Machine-learning estimates, not calculations

Q: What does ML-predicted r²SCAN+rVV10 give for CoGe2(110) [Cmce] on top of SrP(10-10) [P-62m] (remark: this method failed a lab check: work of separation)?
A: The separation work is 1.74 J m-2.